Learned estimates of DFT results for real and hypothetical materials (not first-principles results):

When a neutral Ca vacancy in Sr2CaF6 (space group P-3m1) (Ca-rich) is calculated with ML-r²SCAN+rVV10, the formation energy is 14.24 eV. When a neutral Ge vacancy in Pb2GeO2(PO4)2 (space group P-1) (Ge-rich) is calculated with ML-r²SCAN, the formation energy is 10.26 eV. We ran ML-r²SCAN on a neutral Ba vacancy in BaPdZn (space group P-6m2) (Ba-rich) and found that its formation energy is 2.68 eV. We ran ML-r²SCAN on a neutral missing Ag atom in Mg$_5$Ag$_9$ (space group P4/mmm, tetragonal) (in the silver-rich limit) and found that its formation energy is 0.56 eV. When a neutral missing Ni atom in TiNiAs$_2$ (space group Pnma, orthorhombic) (in the nickel-rich limit) is calculated with ML-r²SCAN, the formation energy is 0.97 eV. When a neutral missing Ti atom in TiCoSi (space group Pnma, orthorhombic) (in the titanium-rich limit) is calculated with ML-r²SCAN, the formation energy is 3.83 eV. When a neutral missing O atom in NaTcO$_4$ (space group P2$_1$/c, monoclinic) (in the oxygen-rich limit) is calculated with ML-r²SCAN+U, the formation energy is 2.83 eV. We ran ML-r²SCAN+rVV10 on a neutral silver monovacancy in tetragonal AgBe2InSe4 (space group I-4) (Ag-rich) and found that its formation energy is 0.89 eV. When a neutral missing Sr atom in SrCO$_3$ (space group Pnma, orthorhombic) (in the strontium-rich limit) is calculated with ML-r²SCAN, the formation energy is 10.82 eV. We ran ML-r²SCAN on a neutral missing N atom in Sr$_4$Er$_3$Hf$_2$Mg$_3$N$_4$ (space group Cmmm, orthorhombic) (in the nitrogen-rich limit) and found that its formation energy is 4.13 eV. We ran ML-HSE on a neutral missing O atom in Zn$_2$NiTa$_2$O$_8$ (space group C2/c, monoclinic) (in the oxygen-rich limit) and found that its formation energy is 5.12 eV. When a neutral missing N atom in MnTh$_2$N$_4$ (space group I4/mmm, tetragonal) (in the nitrogen-rich limit) is calculated with ML-r²SCAN, the formation energy is 0.75 eV.